Approximate values from a learned model for materials that may not exist (not calculations).

[ML-r2SCAN+rVV10] Ag(111) on YF3(001) (β-YF3 structure) (remark: this method failed a lab check): W_adh (upper limit 2 × metal surface energy) = 0.54 J m⁻²
[ML-r2SCAN+rVV10] Be (0001)–LaScO3 (010) interface (remark: this method failed a lab check): W_adh (upper limit 2 × metal surface energy) = 1.35 J m⁻²
[ML-r2SCAN+rVV10] Ni (001)–BaO-ended BaTiO3 (001) interface (remark: this method failed a lab check): W_adh (upper limit 2 × metal surface energy) = 0.86 J m⁻²
[ML-r2SCAN+rVV10] Ti (0001)–CoSi (110) interface (remark: this method failed a lab check): W_adh (upper limit 2 × metal surface energy) = 4.49 J m⁻²
[ML-r2SCAN+rVV10] Na (110)–CdF2 (110) interface (remark: this method failed a lab check): W_adh (upper limit 2 × metal surface energy) = 0.62 J m⁻²
[ML-r2SCAN+rVV10] Mg (0001)–ScB2 (10−11) interface (remark: this method failed a lab check): W_adh (upper limit 2 × metal surface energy) = 1.34 J m⁻²
[ML-r2SCAN+rVV10] Ag (111)–CaTiO3 (100) interface (remark: this method failed a lab check): W_adh (upper limit 2 × metal surface energy) = 0.69 J m⁻²
[ML-r2SCAN+rVV10] Cu (111)–β-silicon nitride-structured Si3N4 (10−10) interface (remark: this method failed a lab check): W_adh (upper limit 2 × metal surface energy) = 1.93 J m⁻²
[ML-r2SCAN+rVV10] Cd(0001) on Sr-ended SrZrO3(010) (orthorhombic perovskite structure) (remark: this method failed a lab check): W_adh (upper limit 2 × metal surface energy) = 0.65 J m⁻²
[ML-r2SCAN+rVV10] Rh (001)–PbF2 (111) interface (remark: this method failed a lab check): W_adh (upper limit 2 × metal surface energy) = 0.99 J m⁻²
[ML-r2SCAN+rVV10] Pb (111)–V-ended SrVO3 (001) interface (remark: this method failed a lab check): W_adh (upper limit 2 × metal surface energy) = 0.67 J m⁻²
[ML-r2SCAN+rVV10] Cu (111)–CdF2 (110) interface (remark: this method failed a lab check): W_adh (upper limit 2 × metal surface energy) = 1.01 J m⁻²
[ML-r2SCAN+rVV10] La (111)–Ta-ended Ta2AlC (0001) interface (remark: this method failed a lab check): W_adh (upper limit 2 × metal surface energy) = 1.70 J m⁻²
[ML-r2SCAN+rVV10] Pt (001)–TiO2-ended BaTiO3 (001) interface (remark: this method failed a lab check): W_adh (upper limit 2 × metal surface energy) = 1.59 J m⁻²
[ML-r2SCAN+rVV10] Os(0001) on Ti-ended Ti5Si3(10−11) (Mn5Si3 structure) (remark: this method failed a lab check): W_adh (upper limit 2 × metal surface energy) = 4.64 J m⁻²
[ML-r2SCAN+rVV10] Au (111)–La-ended La2SiO5 (010) interface (remark: this method failed a lab check): W_adh (upper limit 2 × metal surface energy) = 0.74 J m⁻²
[ML-r2SCAN+rVV10] Rh(001) on N-ended TaN(10−12) (tungsten carbide structure) (remark: this method failed a lab check): W_adh (upper limit 2 × metal surface energy) = 3.12 J m⁻²
[ML-r2SCAN+rVV10] Be (0001)–ScPO4 (100) interface (remark: this method failed a lab check): W_adh (upper limit 2 × metal surface energy) = 0.52 J m⁻²
[ML-r2SCAN+rVV10] In (101)–TiO2-ended SrTiO3 (001) interface (remark: this method failed a lab check): W_adh (upper limit 2 × metal surface energy) = 0.72 J m⁻²
[ML-r2SCAN+rVV10] Cu (111)–MgF2 (101) interface (remark: this method failed a lab check): W_adh (upper limit 2 × metal surface energy) = 0.50 J m⁻²
[ML-r2SCAN+rVV10] Al(001) on Mo-ended Mo3Si(001) (A15 structure) (remark: this method failed a lab check): W_adh (upper limit 2 × metal surface energy) = 2.40 J m⁻²
[ML-r2SCAN+rVV10] K (110)–O-ended PdCoO2 (0001) interface (remark: this method failed a lab check): W_adh (upper limit 2 × metal surface energy) = 0.301 J m⁻²
[ML-r2SCAN+rVV10] In (101)–Sr-ended SrVO3 (001) interface (remark: this method failed a lab check): W_adh (upper limit 2 × metal surface energy) = 0.75 J m⁻²
[ML-r2SCAN+rVV10] CuZn (110)–TaSi2 (0001) interface (remark: this method failed a lab check): W_adh (upper limit 2 × metal surface energy) = 3.28 J m⁻²
[ML-r2SCAN+rVV10] Pd (111)–LaPO4 (001) interface (remark: this method failed a lab check): W_adh (upper limit 2 × metal surface energy) = 0.86 J m⁻²
[ML-r2SCAN+rVV10] Bi (0001)–MgTiO3 (10−14) interface (remark: this method failed a lab check): W_adh (upper limit 2 × metal surface energy) = 0.344 J m⁻²
[ML-r2SCAN+rVV10] Ag (001)–Nb2C (01−12) interface (remark: this method failed a lab check): W_adh (upper limit 2 × metal surface energy) = 2.55 J m⁻²
[ML-r2SCAN+rVV10] Pt3Sn (111)–ZnAl2O4 (001) interface (remark: this method failed a lab check): W_adh (upper limit 2 × metal surface energy) = 0.94 J m⁻²
[ML-r2SCAN+rVV10] TiN (001)–TiAl-ended Ti3AlN (001) interface (remark: this method failed a lab check): W_adh (upper limit 2 × metal surface energy) = 2.07 J m⁻²
[ML-r2SCAN+rVV10] CoAl (110)–Si-ended La2SiO5 (010) interface (remark: this method failed a lab check): W_adh (upper limit 2 × metal surface energy) = 0.97 J m⁻²
[ML-r2SCAN+rVV10] CoAl (110)–NaCl (110) interface (remark: this method failed a lab check): W_adh (upper limit 2 × metal surface energy) = 0.50 J m⁻²
[ML-r2SCAN+rVV10] Pt(001) on W5Si3(101) (W5Si3 structure) (remark: this method failed a lab check): W_adh (upper limit 2 × metal surface energy) = 5.0 J m⁻²